Q: What does ML-r²SCAN give for ZrO₂ with a largely disordered NiZr metal gate (remark: a learned potential made the glass)?
A: The unrelaxed W_ad is 4.23 J/m².

Task: estimate the ML-r²SCAN result for amorphous Ge–Si–Se–S (18 at.% Ge, 25 at.% Si, 34 at.% Se and 23 at.% S) (remark: a learned potential made the glass).
Answer: DC dielectric constant 8.6